# Surrogate-model predictions for possibly hypothetical materials

ML-r²SCAN gives Cu<sub>2</sub>GeS<sub>9</sub>Th<sub>3</sub> (P-1, No. 2) a mass per unit volume of 5.9 g cm⁻³. ML-r²SCAN predicts that Ga<sub>2</sub>La<sub>3</sub>Zn (P-3m1, No. 164) has a mass per unit volume of 6.4 g cm⁻³. ML-r²SCAN gives La<sub>5</sub>MgNi<sub>6</sub>P<sub>7</sub> (P2<sub>1</sub>3, No. 198) a mass per unit volume of 6.3 g cm⁻³. ML-r²SCAN gives Ba<sub>8</sub>Cr<sub>3</sub>N<sub>8</sub> (C2/m, No. 12) a mass per unit volume of 5.3 g cm⁻³.